However they are worded, all statements below give machine-learned estimates of the named method's results, not calculations or measurements. Some random noise has been added.

Q: What is the estimated r2SCAN meta-GGA segregation energy (minimum dopant energy over interface sites minus its energy within the semiconductor) for the niobium interstitial located at the Si (100)/Sc3Si5 (AlB2 type with ordered vacancies) boundary (remark: an idealized interface)? A: -2.0 eV.
Turning to an extra vanadium atom between lattice sites placed at the Zr3In-on-Si (100) interface (remark: an idealized interface), the estimated r2SCAN meta-GGA interface segregation energy amounts to -2.3 eV.
The estimated r2SCAN meta-GGA result for the interface segregation energy (referenced to the dopant inside the semiconductor, negative if the best interface site attracts it) of the cobalt interstitial where a-Y0.6B0.4O1.5 meets Si (100) (remark: an idealized interface; a learned potential made the glass) is -0.24 eV.
If you need the best-site segregation energy for substitutional beryllium on the Si site at the interface that Si (111) forms with ErBi (relaxed from COD 1539423) (remark: an idealized interface), estimated r2SCAN meta-GGA gives -1.8 eV.
The estimated r2SCAN meta-GGA result for the dopant segregation energy of the zirconium interstitial at an interface site in the NbN (rock salt)/Ge (110) stack (remark: an idealized interface) is about -4.35 eV.
As for substitutional silicon on the Ge site at the buried interface of C49-TiSi2 (C49)-covered Ge (110) (remark: an idealized interface), the segregation energy (best interface site versus semiconductor bulk, negative values favour pile-up) with estimated r2SCAN meta-GGA comes out at 0.1 eV.
According to estimated r2SCAN meta-GGA, the interface segregation energy for the S_Si substitutional defect at the interface of a-Al0.6Nd0.4O1.5 on Si (100) (remark: an idealized interface; a learned potential made the glass) equals about -0.7 eV.
The short answer is that the estimated r2SCAN meta-GGA interfacial segregation energy (energy at the preferred interface site, taking the semiconductor interior as zero) for a substitutional tin atom located at the Si (100)/a-Ho2Si2O7 boundary (remark: an idealized interface; a learned potential made the glass) is about -0.26 eV.
Property: solute segregation energy (energy with the dopant at its preferred interface site less that with it in the semiconductor); system: the C_Ge substitutional defect at the junction of Pt (fcc) and Ge (111) (remark: an idealized interface); estimated r2SCAN meta-GGA value: -1.0 eV.
With the estimated r2SCAN meta-GGA functional, the segregation energy per atom (most stable interface position minus a position inside the semiconductor) for a single platinum interstitial at the junction of Hf5Ge3 (Mn5Si3 type) and Si (110) (remark: an idealized interface) works out to -3.35 eV.
Estimated r2SCAN meta-GGA interface segregation energy (lowest-energy interface site minus semiconductor bulk site) for Ni3Sb (relaxed from COD 1537947) on Si (100) with the Hf_i defect at the interface (remark: an idealized interface): -3.51 eV.
